1. Au1 O12 Sn4 (space group No. 5): ML-r²SCAN+U Young's modulus (Y) 133 GPa